Within ML-r²SCAN, trigonal Rb$_2$Ra$_6$Mg$_3$ZrF$_{24}$ (P$\bar{3}$m1) (remark: without LO-TO splitting) is found to have a highest zone-center phonon frequency of 546 cm-1.

Er3CuGa2Al3 (P-62m) was studied in ML-r²SCAN, where its shear modulus equals 66 GPa.

Within ML-HSE06, interstitial oxygen (O$_{i}$) in monoclinic SiSeO$_3$ (P2$_1$/m) (remark: further charges may be stable) is found to have a transition level above valence band (0/-1) of 2.12 eV.

amorphous Si90Mo10 oxynitride with 59% N was studied in ML-r²SCAN+rVV10 (remark: a learned potential made the glass), where its density equals 3.16 g/cm³.

Within ML-HSE06, monoclinic Th(AsO$_4$)Cl (C2/m) is found to have an estimated band gap of 5.50 eV.

Within ML-r²SCAN+rVV10, Rb2Li2TeSe (P4mm) is found to have a hole mass of 1.13 m_e.

Within ML-HSE06 + spin-orbit coupling, the In$_{0.4375}$Ga$_{0.5625}$As$_{0.9375}$Sb$_{0.0625}$/Zn$_{0.125}$Cd$_{0.5}$Mg$_{0.375}$S$_{0.9375}$Se$_{0.0625}$ heterojunction, pseudomorphic on InP(001) (remark: this method failed a lab check) is found to have an electron barrier from the first layer into the second of 0.49 eV.

Within ML-r²SCAN with HSE06 band edges, the MoAl$_5$/CdZnTe$_2$ (001) interface (remark: this method failed a lab check) is found to have an electron barrier of 0.46 eV.